{"compound": "rhombohedral Bi2Te3(0001) on antifluorite K2Te(110)", "method": "ML-r²SCAN+rVV10 with HSE06 band edges", "VBO (Bi2Te3 − K2Te) [eV]": -0.06}
{"compound": "AlScY2O6", "space_group": "P4_2", "system": "at 300 K", "method": "ML-DFT (r2SCAN)", "κL (isotopically pure) [W/m·K]": 5.5}
{"compound": "amorphous SiSbSeS (atomic ratio Si:Sb:Se:S = 8:12:5:75)", "method": "ML-r²SCAN+D3", "remark": "a learned potential made the glass", "ΔEf [eV atom⁻¹]": -0.14}
{"compound": "Cd2NiO3", "space_group": "C2/m", "system": "neutral O vacancy, O-rich", "method": "ML-r²SCAN+U", "energy of formation [eV]": 2.97}
{"compound": "amorphous Sr21.8Ta13.9Pb4O60.4", "method": "ML-DFT (r2SCAN)", "remark": "a learned potential made the glass", "low-frequency dielectric constant": 14.9}
{"compound": "Sb", "space_group": "R-3m", "system": "dilute-limit Ge incorporation", "method": "ML-r²SCAN+rVV10", "solution energy E_sol (elemental solute reference) [eV]": 0.27}
{"compound": "Cs2Cu(H2P2O7)2·2H2O", "space_group": "P-1", "system": "V_H[0], H-rich", "method": "ML-DFT (r2SCAN)", "energy of formation [eV]": 2.58}
{"compound": "Im-3m Na(100) on R-3 Mo3Te4(10-11)", "method": "ML-r²SCAN+rVV10", "remark": "this method failed a lab check", "work of separation per unit area [J m⁻²]": 1.19}